amorphous Ge32Si18S32Se18 by ML-HSE06 hybrid DFT (remark: a learned potential made the glass) → estimated gap without tail states 2.2 eV
Si₀.₆₃Al₀.₂₅Sc₀.₁₂O₁.₄₈N₀.₂₂ glass by ML-r2SCAN meta-GGA (remark: a learned potential made the glass) → estimated gap with tail states 3.6 eV